ML estimates for possibly hypothetical materials (not first-principles results).

BaSnF6 (01-12) (R-3)/Ga2Te5 (121) (I4/m) interface, coincidence cell 3 | ML-r²SCAN+rVV10 with HSE06 band edges | valence-band edge of the film above that of the substrate -5.7 eV
C (110) (Fd-3m)/MgB7 (011) (Imma) interface | ML-r²SCAN+rVV10 with HSE06 band edges | valence-band edge of the film above that of the substrate -0.3 eV
Rb2O (110) (Fm-3m)/BaSnO3 (110) (Pm-3m) interface, coincidence cell 2 | ML-r²SCAN+rVV10 with HSE06 band edges | valence-band edge of the film above that of the substrate 2.4 eV
BaGeF6 (01-12) (R-3m)/BaZrO3 (110) (Pm-3m) interface | ML-r²SCAN+rVV10 with HSE06 band edges | valence-band edge of the film above that of the substrate -3.6 eV
BaO2 (001) (I4/mmm)/CuAlO2 (11-20) (P6_3/mmc) interface | ML-r²SCAN+rVV10 with HSE06 band edges | valence-band edge of the film above that of the substrate -1.0 eV
Ag3PSe4 (010) (Pmn2_1)/Ca3BiN (110) (Pm-3m) interface | ML-r²SCAN+rVV10 with HSE06 band edges | valence-band edge of the film above that of the substrate -1.4 eV
P-62m SrP(10-10) on R-3m KNdTe2(10-14) | ML-r²SCAN+rVV10 with HSE06 band edges (remark: 4f levels left out) | valence-band edge of the film above that of the substrate 0.6 eV
ZnTe (110) (F-43m)/InGaSb2 (100) (P-4m2) [zincblende (110)] interface | ML-r²SCAN+rVV10 with HSE06 band edges | valence-band edge of the film above that of the substrate -0.8 eV
P3121 GeO2(10-11) on Fm-3m SrO(100) | ML-r²SCAN+rVV10 with HSE06 band edges | valence-band edge of the film above that of the substrate -1.9 eV
I41/a CaWO4(001) on P63/mmc MoSe2(0001) | ML-r²SCAN+rVV10 with HSE06 band edges | valence-band edge of the film above that of the substrate -3.2 eV
Fm-3m MnO(100) on C2/m Ga2O3(100) | ML-r²SCAN+rVV10 with HSE06 band edges | valence-band edge of the film above that of the substrate 2.0 eV
As2Se3 (010) (P2_1/c)/RbTmS2 (0001) (R-3m) interface | ML-r²SCAN+rVV10 with HSE06 band edges (remark: 4f levels left out) | valence-band edge of the film above that of the substrate -1.1 eV
CdTe (111)A (F-43m)/Sr2Ta2O7 (010) (Cmcm) interface | ML-r²SCAN+rVV10 with HSE06 band edges | valence-band edge of the film above that of the substrate 2.9 eV
Pmmm KAuO2(010) on Pn-3m Cu2O(110), fit 2 | ML-r²SCAN+rVV10 with HSE06 band edges | valence-band edge of the film above that of the substrate -1.4 eV
AgLaOS (102) (P4/nmm)/BaS (100) (Fm-3m) interface, coincidence cell 2 | ML-r²SCAN+rVV10 with HSE06 band edges | valence-band edge of the film above that of the substrate 0.6 eV
InGaAs2 (100) (P-4m2) [zincblende (110)]/AlAs (111)A (F-43m) interface | ML-r²SCAN+rVV10 with HSE06 band edges | valence-band edge of the film above that of the substrate 0.6 eV
KPrO2 (10-14) (R-3m)/HfZrO4 (001) (P2_1) [ferroelectric hafnia (100)] interface | ML-r²SCAN+rVV10 with HSE06 band edges (remark: 4f levels left out) | valence-band edge of the film above that of the substrate 0.9 eV
SrMg2Sb2 (0001) (P-3m1)/BN (110) (F-43m) interface | ML-r²SCAN+rVV10 with HSE06 band edges | valence-band edge of the film above that of the substrate 3.5 eV
KZnF3 (100) (Pm-3m)/HfS2 (0001) (P6_3/mmc) interface | ML-r²SCAN+rVV10 with HSE06 band edges | valence-band edge of the film above that of the substrate -0.8 eV
R-3c InF3(10-11) on P42/mnm ZrSe2(110) | ML-r²SCAN+rVV10 with HSE06 band edges | valence-band edge of the film above that of the substrate -5.0 eV
KBr (100) (Fm-3m)/MgWO4 (11-1) (P2/c) interface | ML-r²SCAN+rVV10 with HSE06 band edges | valence-band edge of the film above that of the substrate 1.2 eV
WS2 (0001) (P6_3/mmc)/AgInS2 (110) (I-42d) interface | ML-r²SCAN+rVV10 with HSE06 band edges | valence-band edge of the film above that of the substrate 0.7 eV
LiF (100) (Fm-3m)/Pb2O3 (100) (P2_1/c) interface | ML-r²SCAN+rVV10 with HSE06 band edges | valence-band edge of the film above that of the substrate -3.3 eV
MgGeAs2 (001) (I-42d)/MgGeP2 (100) (I-42d) interface | ML-r²SCAN+rVV10 with HSE06 band edges | valence-band edge of the film above that of the substrate 0.4 eV
LaCuO2 (01-12) (R-3m)/CuI (110) (F-43m) interface | ML-r²SCAN+rVV10 with HSE06 band edges | valence-band edge of the film above that of the substrate -0.9 eV
SrGa2Te4 (010) (Cccm)/MoS2 (0001) (P6_3/mmc) interface | ML-r²SCAN+rVV10 with HSE06 band edges | valence-band edge of the film above that of the substrate 1.1 eV
Fm-3m KCl(110) on Fm-3m CaS(100) | ML-r²SCAN+rVV10 with HSE06 band edges | valence-band edge of the film above that of the substrate -2.5 eV
BeO (10-10) (P6_3mc)/Al5C3N (0001) (P6_3/mmc) interface | ML-r²SCAN+rVV10 with HSE06 band edges | valence-band edge of the film above that of the substrate -3.6 eV
LaP (100) (Fm-3m)/FeF2 (110) (P4_2/mnm) interface | ML-r²SCAN+rVV10 with HSE06 band edges | valence-band edge of the film above that of the substrate 1.4 eV
SrCaSi (100) (Pnma)/WS2 (0001) (P6_3/mmc) interface | ML-r²SCAN+rVV10 with HSE06 band edges | valence-band edge of the film above that of the substrate 1.1 eV
HfSe2 (0001) (P-3m1)/CdTe (110) (F-43m) interface | ML-r²SCAN+rVV10 with HSE06 band edges | valence-band edge of the film above that of the substrate -0.4 eV
Ca3GeO (121) (Imma)/SnO2 (100) (P4_2/mnm) interface | ML-r²SCAN+rVV10 with HSE06 band edges | valence-band edge of the film above that of the substrate 3.9 eV